Estimated by a model fitted to DFT

| formula | symmetry | case | method | remark | result |
|---|---|---|---|---|---|
| α-quartz SiO2 | - | one Te atom in place of a host O atom adjacent to Re on the Si sublattice | estimated HSE06 | shallow levels aren't counted | ε(+2/+1) measured down from the conduction band edge 5.87 eV |
| silicon | - | extra F atom between lattice sites and an extra Mn atom between lattice sites side by side | ML-estimated HSE06 | shallow levels aren't counted | distance of the +1/0 level below the conduction band 0.53 eV |
| 4H-SiC | P63mc | 1NN complex of Te substituting for C with one H atom in an interstitial position | estimated HSE06 | shallow levels aren't counted | ε(+1/-1) measured down from the conduction band edge 0.17 eV |